# Predictions of a model fitted to DFT for possibly hypothetical materials

Cu$_2$Ti$_3$O$_8$ in P4$_3$32 / ML-r2SCAN+U / modulus of elasticity 152 GPa
Sc15IrC8 in P3m1 / ML-r²SCAN / E(lowest non-FM order) − E(FM) 3 meV per magnetic atom
CaZn$_2$O$_3$ in Cmmm, 300 K / ML-r²SCAN / lattice thermal conductivity at a grain size of 100 nm 4.1 W m-1 K-1
ScCoRu in P4$_1$22 / ML-r²SCAN / max. atomic moment 1.7 Bohr magnetons
KAg$_3$Se$_2$ in Fd-3m, 300 K / ML-r2SCAN+rVV10 / lattice thermal conductivity at a grain size of 100 nm 0.41 W m-1 K-1
IrCo4Pt in P6/mmm / ML-r²SCAN / reflectivity (450 nm) 64 %
CaLaPd$_4$Si$_4$ in P4/mmm / ML-r²SCAN / electrical resistivity times electron mean free path (ρ·λ) for transport along the best axis 10 ×10⁻¹⁶ Ω m²
chalcopyrite silver indium telluride, arsenic atom occupying a tellurium lattice site (As$_{\mathrm{Te}}$), under the most favorable growth conditions for the defect / ML-r2SCAN+rVV10 with HSE06 band edges (remark: further charges may be stable) / formation energy at the VBM for charge state -1 1.1 eV